Machine-learning estimates, not calculations

We ran ML-r²SCAN+rVV10 on I-42d CuInSe2(101) on R-3m Ba2NF(0001) and found that its work of separation per unit area is 0.74 J m-2. We ran ML-r²SCAN+rVV10 on 3C-Ag (100)/rhombohedral RbNdS₂ (10-11) (remark: this method failed a lab check: work of separation) and found that its work of separation per unit area is 0.5 J m-2.